ML estimates for materials that may not exist (not first-principles results):

Q: What does ML-r2SCAN give for amorphous Hf95Bi5 oxynitride with 9% N (remark: a learned potential made the glass)?
A: The ε(0) is 20.9.

Q: What does ML-r2SCAN give for a crystalline Zr₃WC₄/a-HfO₂ stack (remark: a learned potential made the glass; this method failed a lab check)?
A: The eWF is 4.03 eV.

Task: estimate the ML-r2SCAN result for HfGe₂ in contact with Cd₂SeTe(001).
Answer: interfacial energy γ -0.12 J m⁻²

Task: estimate the ML-r2SCAN result for Gd2GeB2O8 (space group C2).
Answer: high-frequency dielectric constant ε∞ (r2SCAN) 3.66

Task: estimate the ML-r²SCAN+rVV10 result for P42/mnm CoGa3(111) on F-43m ZnSe(100) (remark: this method failed a lab check).
Answer: separation work 1.21 J m⁻²

Q: What does ML-r2SCAN give for Ba2Ca4Mg3O9 (space group Cmce)?
A: The high-frequency dielectric constant ε∞ (r2SCAN) is 3.57.

Q: What does ML-HSE06 give for HfSnO₄ (space group I4₁md)?
A: The high-frequency dielectric constant ε∞ is 3.98.

Task: estimate the ML-r²SCAN+rVV10 result for the CaAgI₃ (10-10) surface (space group R-3).
Answer: ionisation energy 6.42 eV

Q: What does ML-HSE06 give for Sc2MgSb2Te (space group Immm)?
A: The predicted bandgap is 0.00 eV.

Q: What does ML-r2SCAN give for In-doped Mo at 500 K?
A: The GB segregation free energy is -0.95 eV.

Task: estimate the ML-r2SCAN result for the neutral point defect V_O in Fe₂Ru₂O₇ (space group Fd-3m) (O-rich).
Answer: formation energy E_f 2.62 eV

Task: estimate the ML-DD-RSH-CAM result for the point defect C_O in laurionite-type barium hydroxide iodide (remark: further charges may be stable).
Answer: (0/+) thermodynamic transition level above the valence band edge 3.80 eV